| Compound | Space group | Theory | Result |
|---|---|---|---|
| Al₃Sc(111)/zircon-structured HfSiO₄(101) interface | - | ML-r2SCAN+rVV10 | spacing 2.20 Å |
| CaAgWReO8 | Cm | ML-r²SCAN | Poisson ratio 0.318 |